To the reader: each result here is what a machine-learned model estimates the named functional would give, not a calculation or measurement. Some random noise has been added.

Going by ML-predicted HSE06, the pairwise binding energy for monolayer MoSe2 with the Pd-on-Mo substitution sitting right next to an added W atom on top of the layer (remark: all defects neutral) should be about 2.9 eV.
Q: What is the ML-predicted HSE06 pair binding strength (energy by which the neutral pair lies below its separate neutral constituents) for interstitial W immediately neighbouring one Mo atom in place of a host Ge atom in Ge? A: about 2.4 eV.
ML-predicted r2SCAN | the Ce(001)-on-anti-CdI2-type Ta2C(01-12) interface carrying 2.7e14 atoms/cm² of C (remark: not checked against measurements) | relaxed separation energy per unit area | 3.4 J/m²
Property: impurity-modified work of separation; system: Os(0001) on C54-type TiSi2(010) with 2/3 ML of C where the two meet (remark: this method has passed no lab check, and failed one on pairs that react); ML-predicted r2SCAN+rVV10 value: 3.8 J/m².
